Learned estimates of DFT results for known or invented materials (not first-principles results):

Formula  Symmetry  Theory  Remark  Estimated band gap [eV]
NbNiSb3Te  Cmce  ML-HSE06  -  0.00
trigonal RhLaCa  P3m1  ML-HSE06  -  0.00
tetragonal ordered RbTa0.875Nb0.125Cl6  P-4m2  ML-HSE06  -  2.96
orthorhombic CuYSrSe2S  Cmcm  ML-HSE06  -  1.95
KPHO3  Cm  ML-HSE06  -  7.19
orthorhombic TaZn2N3  Cmc21  ML-DD-r²SCANH with spin-orbit coupling  -  3.77
La3Sc9Sn4Te8  P-3  ML-HSE06  -  0.00
monoclinic C3H6GeI2NS2  C2/c  ML-HSE06  -  2.75
orthorhombic HfInAg3O5  Cmc21  ML-HSE06  -  1.84
tetragonal In3TlN4  I-42m  ML-HSE06  -  0.14
monoclinic SnTi23Zn12O60  Cm  ML-HSE06  -  4.37
orthorhombic CdV3Br11  Fddd  ML-HSE06  -  2.22
orthorhombic SmSbON2  Pnma  ML-HSE06  4f levels left out  2.31
monoclinic ordered ThCd0.5Zn0.5AsN  P2/m  ML-HSE06  -  1.29
Ga3Am(BO3)4  C2  ML-HSE06  -  3.60
monoclinic ordered Cs0.5K0.5SnP  P21  ML-HSE06  -  1.52
rhombohedral Ga2S3  R-3m  ML-HSE06  -  0.74
triclinic Hg7CoTa7GeO24  P1  ML-G0W0 with spin-orbit coupling  -  1.95
monoclinic GdO2H2Cl  P21/m  ML-HSE06  -  6.19
BiTh2NbO8  I-42m  ML-HSE06  -  4.40
orthorhombic Y2CaTe4  Pnma  an ML model of an optimally tuned hybrid with spin-orbit coupling  -  1.63
KBa2AlO4  Pnma  ML-HSE06  -  5.29
monoclinic VGaCoO5  C2/c  ML-HSE06  -  2.62
rhombohedral WSnF6  R-3  ML-HSE06  -  2.01
rhombohedral HoSbTe2  R3m  ML-HSE06  4f levels left out  0.55
monoclinic LiBa2F8  C2/m  ML-HSE06  -  2.44
rhombohedral Cr3Al2NiS8  R3m  ML-HSE06  -  1.52
Tl2Cu2MnS4  Ibam  ML-HSE06  -  0.05
Ca2Se3  Cmc21  ML-HSE06  -  1.58
Rb2Na2SeS  P4mm  ML-HSE06  -  3.16
CaH4P2O6  P-1  ML-G0W0 with spin-orbit coupling  -  9.93
tetragonal Sn4CaTe5  I4/m  ML-HSE06  -  0.73